Surrogate-model predictions

formula & space group & system & functional & result \\
\hline
SiO2 & - & I(O) diffusing via V(O) in the +1 charge state, α-quartz & ML-predicted r2SCAN & hopping barrier for long-range diffusion 4.91 eV \\
SiC & - & substitutional As on the C sublattice diffusing with a C vacancy [-1], 3C & ML-estimated r2SCAN & rate-limiting migration barrier 4.52 eV \\
polar orthorhombic HfO2 & - & interstitially diffusing P with charge +3 & ML-estimated r2SCAN & migration barrier 1.41 eV \\
zircon, ZrSiO4 & - & I interstitial in charge state -1 & surrogate r2SCAN & migration energy 0.3 eV \\
TiO2 & I41/amd & interstitially diffusing W [+2], anatase & ML-estimated r2SCAN & activation energy for migration 1.84 eV \\
garnet Y3Al5O12 & - & Br(O) diffusing via V(O), q = +1 & ML-estimated r2SCAN & energy barrier for diffusion (excluding formation) 3.47 eV \\
GaAs & - & interstitial Fe atoms [+2], zinc-blende & ML-r2SCAN & rate-limiting migration barrier 0.57 eV \\
GaP & F-43m & +2 state of P-site Se with an adjacent P vacancy, zinc-blende & estimated r2SCAN & migration enthalpy 2.75 eV \\
bixbyite In2O3 & - & 0 state of interstitial Se atoms & ML-estimated r2SCAN & long-range migration barrier 1.26 eV \\
Sc2O3 & - & interstitial S atoms in charge state -2, bixbyite & ML-estimated HSE06 & migration barrier 1.78 eV \\
Si & Fd-3m & Sb atom at an interstitial site carrying total charge 0, diamond-cubic & surrogate r2SCAN & hopping barrier for long-range diffusion 0.83 eV \\
ZrO2 & P42/nmc & Au interstitial [+1], tetragonal & estimated HSE06 & diffusion barrier 1.5 eV \\
GeO2 & - & 0 state of Cr_i, rutile & surrogate r2SCAN & activation energy for migration 1 eV \\
ZnTe & F-43m & interstitial chromium diffusion, zinc-blende, charge 0 & ML-estimated HSE06 & activation energy for migration 0.67 eV \\
HfSiO4 & I41/amd & Se_O with a neighbouring V_O in charge state 0, zircon-type & estimated r2SCAN & migration barrier 4.26 eV \\
ZnSe & - & W_int in the +3 charge state, zinc-blende & ML-estimated r2SCAN & migration enthalpy 1.34 eV \\
ZnS & F-43m & vanadium migration by the interstitial mechanism, zinc-blende, charge +2 & ML-HSE & migration barrier 1.22 eV \\
Cu & - & Zn_Cu-V_Cu pair, fcc & ML-r2SCAN & migration barrier 0.82 eV \\
zinc-blende GaSb & - & diffusing Br interstitials [+1] & ML-estimated HSE06 & energy barrier for diffusion (excluding formation) 1.13 eV \\
NiSi & - & Ag_Si-V_Si pair, orthorhombic & ML-r2SCAN & migration barrier 1.83 eV \\
Ag & Fm-3m & Zn on the Ag site paired with a Ag vacancy, fcc & ML-predicted r2SCAN & kinetic barrier to long-range diffusion 0.55 eV \\
SnO2 & P42/mnm & migration of interstitial Mo, rutile, charge +4 & surrogate HSE06 & kinetic barrier to long-range diffusion 1.52 eV \\
La2O3 & - & As_La–V_La complex in the -1 charge state, hexagonal & surrogate r2SCAN & migration barrier 2.19 eV \\
Ge & - & interstitially diffusing Nb carrying total charge 0, diamond-cubic & ML-predicted r2SCAN & migration barrier 1.54 eV \\